Machine-learning estimates, not calculations

compound  theory  remark  ideal work of separation [J/m2]
film of cubic CoGa(110) on orthorhombic Hf3AlN(001)  ML-estimated r2SCAN+rVV10  -  3.37
film of β-Mo2N(101) on cubic RbF(100)  ML-estimated r2SCAN+rVV10  this method failed a lab check: work of separation  0.79
film of 4H-CdBr2(0001) [4H polytype] on orthorhombic CsS(101)  ML-estimated r2SCAN+rVV10  -  0.19
film of tetragonal InBi(001) on hexagonal NbAu2(10-11)  ML-estimated r2SCAN+rVV10  -  1.48
film of AuCu3-type TmIn3(110) on CsCl-type TbZn(110)  ML-estimated r2SCAN+rVV10  -  2.04
Ce(111) bonded to VN(001)  ML-estimated r2SCAN+rVV10  this method has passed no lab check, and failed one on pairs that react  2.65
film of hexagonal MnSb(10-10) on orthorhombic Ru5Si3(110)  ML-estimated r2SCAN+rVV10  -  2.94
Cu(111) bonded to B-terminated TiB2(0001)  ML-estimated r2SCAN+rVV10  this method has passed no lab check, and failed one on pairs that react  4.1